Note: every value here is a machine-learned estimate of the named method's result; none was calculated or measured. Some random noise has been added.

For a system consisting of a single As atom replacing Si at the interface that Si(111) forms with VN (rock salt) (remark: an idealized interface), the ML-estimated r2SCAN segregation energy (best interface site versus semiconductor bulk, negative values favour pile-up) is about -0.9 eV.
The value we adopt for the ML-estimated r2SCAN solute segregation energy (energy with the dopant at its preferred interface site less that with it in the semiconductor) of one Ag atom in an interstitial position at the plane of contact between ZrGe2 and Si(001) (remark: an idealized interface) is -1.6 eV.
The ML-estimated r2SCAN data give the dopant segregation energy (positive if the dopant prefers the semiconductor interior to every interface site) for a single Zn interstitial at an interface site in the LaSi (FeB type)/SiGe(001) stack (remark: an idealized interface) as -1.7 eV.
The entry for B occupying one Si site at the interface of La on Si(111) (remark: an idealized interface) records the ML-estimated r2SCAN segregation energy (dopant energy at the best interface site minus that inside the semiconductor) as about -1.0 eV.
For a complex of a substitutional Mg atom and the Ti-on-Si substitution at nearest-neighbour separation in silicon (remark: all defects neutral), the ML-estimated HSE06 defect-defect binding energy is 1.3 eV.
Evaluating the pair stabilization energy (energy saved by combining two neutral defects into a neutral complex) for the nearest-neighbour configuration of Ba at a site normally held by Mo and an extra B atom on the monolayer in monolayer MoS2 with ML-estimated HSE06 gives 5.0 eV.
